{"compound": "tetragonal YAsS₄", "space_group": "I4₁/acd, #142", "system": "(101) facet", "method": "ML-DFT (r2SCAN)", "valence band maximum below the vacuum level [eV]": 6.2}
{"compound": "MgBi2S4", "space_group": "Pnma", "system": "(001) surface", "method": "ML-r²SCAN+rVV10", "valence band maximum below the vacuum level [eV]": 6.0}
{"compound": "monoclinic K₄BeSeS₂", "space_group": "P2₁, #4", "system": "(101) facet", "method": "ML-DFT (r2SCAN)", "valence band maximum below the vacuum level [eV]": 3.3}
{"compound": "monoclinic C₁₃H₉N₃O₅", "space_group": "P2₁, #4", "system": "(001) facet", "method": "ML-r²SCAN+rVV10", "valence band maximum below the vacuum level [eV]": 6.0}
{"compound": "monoclinic CaPTe₃", "space_group": "C2/m, #12", "system": "(001) facet", "method": "ML-r²SCAN+rVV10", "valence band maximum below the vacuum level [eV]": 5.8}
{"compound": "orthorhombic HgIn₂NiTe₄", "space_group": "Pbca, #61", "system": "(210) facet", "method": "ML-DFT (r2SCAN)", "valence band maximum below the vacuum level [eV]": 5.0}
{"compound": "KAl3As2S2", "space_group": "I-4m2", "system": "(112) surface", "method": "ML-DFT (r2SCAN)", "valence band maximum below the vacuum level [eV]": 5.3}
{"compound": "rhombohedral Na₃PSe₃S", "space_group": "R3c, #161", "system": "(10-14) facet", "method": "ML-DFT (r2SCAN)", "valence band maximum below the vacuum level [eV]": 4.9}